At the ML-r2SCAN on a learned potential's paths level, yttrium vacancy diffusion in Y2MgSiTc (space group #4) (path: the easiest) shows an E_mig of 1.0 eV.
According to ML-r2SCAN+U+rVV10, Na2Mn2(C2O4)3·2H2O (space group #14) has a bulk modulus of 38 GPa.
According to ML-r2SCAN, Zr3Ni4Ge2 (space group #189) has an electrical resistivity at 300 K of 73 μΩ cm.
At the ML-r2SCAN level, AuIrS2 (space group #194) shows a low-frequency dielectric constant of 11.
At the ML-r2SCAN+rVV10 with HSE06 band edges level, phosphorus-site silicon in CdSbP (space group #5) (remark: further charges may be stable) shows a transition level ε(1+/0) measured from the VBM of 0.1 eV.
At the ML-r2SCAN+rVV10 level, bilayer TaMg2Se2 (remark: this method failed a lab check) shows an interlayer separation energy of 0.37 J/m².
At the ML-r2SCAN+rVV10 level, Cs4ZnP2 (space group #166) shows a bulk modulus of 15 GPa.
At the ML-r2SCAN+rVV10 level, 1L α-In2Se3 (tetrahedral In down)/As(01-12) shows an unrelaxed work of adhesion of 0.3 J/m².